Output of a DFT surrogate for real and hypothetical materials (not first-principles results)

EuPtSi (P213), neutral Si vacancy, Si-rich by ML-DFT-r2SCAN => energy of formation 2.7 eV
HfZr2Ni (Cmcm), neutral Vac_Ni, nickel-rich environment by ML-DFT-r2SCAN => energy of formation 1.8 eV
TaPt2 (Immm), neutral Vac_Ta, tantalum-rich environment by ML-DFT-r2SCAN => energy of formation 3.5 eV
KZn2GaS4 (I-42m), neutral Vac_Ga, gallium-rich environment by ML-r2SCAN+rVV10 => energy of formation 4.9 eV
Ca3ZnGe2 (Pnma), neutral Ca vacancy, Ca-rich by ML-DFT-r2SCAN => energy of formation 2.3 eV
YCoC2 (C2/m), neutral Vac_C, carbon-rich environment by ML-DFT-r2SCAN => energy of formation 1.6 eV
MnCo2Sb2Pd2 (Fd-3m), neutral Vac_Mn, manganese-rich environment by ML-DFT-r2SCAN => energy of formation 0.9 eV
Ti6Al7 (P4/m), neutral Vac_Al, aluminum-rich environment by ML-DFT-r2SCAN => energy of formation 2.4 eV
LaVO4 (Pbcn), neutral O vacancy, O-rich by ML-DFT-r2SCAN => energy of formation 5.1 eV
Y3Rh7Pd2 (R-3m), neutral Vac_Pd, palladium-rich environment by ML-DFT-r2SCAN => energy of formation 1.4 eV
Th6ReTe5 (C2/m), neutral Vac_Re, rhenium-rich environment by ML-r2SCAN+rVV10 => energy of formation 2.1 eV
Tl4MgI6 (P4/mnc), neutral I vacancy, I-rich by ML-r2SCAN+rVV10 => energy of formation 2.7 eV
Y12Ti3MoN18 (P1), neutral N vacancy, N-rich by ML-DFT-r2SCAN => energy of formation 1.7 eV
HoAgPt2 (P4/nmm), neutral Ag vacancy, Ag-rich by ML-DFT-r2SCAN => energy of formation 0.8 eV
Cu5Sn2 (C2/m), neutral Vac_Sn, tin-rich environment by ML-DFT-r2SCAN => energy of formation 0.9 eV
CuZn2GaTe4 (I-42m), neutral Vac_Cu, copper-rich environment by ML-r2SCAN+rVV10 => energy of formation 0.3 eV
BaSnS3 (Pnma), neutral Vac_S, sulfur-rich environment by ML-r2SCAN+rVV10 => energy of formation 1.9 eV
Sc2CoRu3 (R-3m), neutral Vac_Sc, scandium-rich environment by ML-DFT-r2SCAN => energy of formation 3.7 eV
Sc7AlI12 (R-3), neutral I vacancy, I-rich by ML-r2SCAN+rVV10 => energy of formation 3.3 eV
AgMg2InS4 (Cm), neutral Vac_Ag, silver-rich environment by ML-r2SCAN+rVV10 => energy of formation 0.8 eV
Ba2RhCu (R3m), neutral Rh vacancy, Rh-rich by ML-DFT-r2SCAN => energy of formation 0.9 eV
Ga2TiO5 (Cmcm), neutral Vac_Ti, titanium-rich environment by ML-DFT-r2SCAN => energy of formation 13.8 eV
Ru2Sn3 (Pbcn), neutral Ru vacancy, Ru-rich by ML-DFT-r2SCAN => energy of formation 1.2 eV
ThCu2Ge2 (I4/mmm), neutral Vac_Ge, germanium-rich environment by ML-DFT-r2SCAN => energy of formation 1.5 eV